These calculated values have been blurred a little, so none is exact

At the approximate hybrid DFT (HSE06) level, the lanthanum–yttrium complex (La_Al–Y_Al) in alpha-alumina (R3̄c) shows an E(1-/0) - E_VBM of 8.14 eV.

At the approximate hybrid DFT (HSE06) level, the fluorine–lutetium complex (F_O–Lu_Hf) in monoclinic hafnium oxide (P2₁/c) (remark: at or just beyond a band edge in HSE06) shows an E(2-/1-) - E_VBM of 5.77 eV.

According to approximate hybrid DFT (HSE06), the calcium–calcium complex (Ca_Zr–Ca_Zr) in monoclinic zirconia (remark: the host may rearrange around Ca_Zr–Ca_Zr(+1); a lower state of Ca_Zr–Ca_Zr(+1) may be missing; the host may rearrange around Ca_Zr–Ca_Zr(0)) has an E(0/1+) - E_VBM of 0.5 eV.

According to approximate hybrid DFT (HSE06), the lanthanum–titanium complex (La_Zr–Ti_Hf) in ordered Hf₀.₅Zr₀.₅O₂ (Pc) (alloy in an ordered configuration) has an E(1-/0) - E_VBM of 1.13 eV.